Estimates, from a fitted model

Each compound, then its ML-estimated formation enthalpy per atom [eV atom⁻¹]
NpIr5, -0.29
ThRu3, -0.18
NpY₂, -0.03
U2TiH4O10 (Fddd), -2.47
USO₅, -2.40
CaPuO₃, -3.47
U3Nb7Fe6As6Pd3, -0.53
Zr₀.₂Np₀.₈Br₂.₈₇, -1.83